Estimates for ideal, clean interfaces

InGaO3 (0001) on trigonal Pr2O3 (0001) by ML-estimated r2SCAN+rVV10 -> ideal work of separation 1.4 J/m^2
Pm-3m CuAu3(110) on Fm-3m Co2MnGa(110) by ML-estimated r2SCAN+rVV10 -> ideal work of separation 3.2 J/m^2
SiC (110) (F-43m) on HfPdSn (100) by ML-estimated r2SCAN+rVV10 -> ideal work of separation 2.4 J/m^2
Tl(0001) on La2O3(0001) (A-type sesquioxide structure) by ML-estimated r2SCAN+rVV10 (remark: this method failed a lab check: a work of adhesion's change between two substrates) -> ideal work of separation 0.5 J/m^2
Au (110) on WN (0001) by ML-estimated r2SCAN+rVV10 -> ideal work of separation 3.4 J/m^2
YbHg (110) on MgB2 (0001) by ML-estimated r2SCAN+rVV10 -> ideal work of separation 3.1 J/m^2
Pnma NiGe(101) on Pnma Pt2Ge3(001) by ML-estimated r2SCAN+rVV10 -> ideal work of separation 2.7 J/m^2
Pnma SnSe(100) on Fm-3m LiF(100) by ML-estimated r2SCAN+rVV10 -> ideal work of separation 0.3 J/m^2
Pt (110) on GdTaO4 (001) by ML-estimated r2SCAN+rVV10 (remark: this method failed a lab check: work of separation) -> ideal work of separation 1.5 J/m^2
Zr (0001)/rock salt-type TiC (001) by ML-estimated r2SCAN+rVV10 (remark: this method has passed no lab check, and failed one on pairs that react) -> ideal work of separation 3.6 J/m^2
Pd3P2S8 (0001) on InN (10-10) by ML-estimated r2SCAN+rVV10 -> ideal work of separation 0.4 J/m^2
Pmmn Cu3Al(100) on P-4m2 AlGaAs2(100) [zincblende (110)] by ML-estimated r2SCAN+rVV10 (remark: this method failed a lab check: work of separation) -> ideal work of separation 1.5 J/m^2
Mo3Si (100) on Nb2Se3 (10-1) by ML-estimated r2SCAN+rVV10 -> ideal work of separation 1.9 J/m^2
Ti3AlC2 (0001) on La2O2Te (103) by ML-estimated r2SCAN+rVV10 (remark: this method failed a lab check: work of separation) -> ideal work of separation 2 J/m^2
Pm-3n V3Sn(110) on Fd-3m C(110) by ML-estimated r2SCAN+rVV10 (remark: this method failed a lab check: work of separation) -> ideal work of separation 6 J/m^2
Fm-3m ThSe(100) on Fd-3m ZnCr2O4(100) by ML-estimated r2SCAN+rVV10 (remark: this method failed a lab check: work of separation) -> ideal work of separation 3.3 J/m^2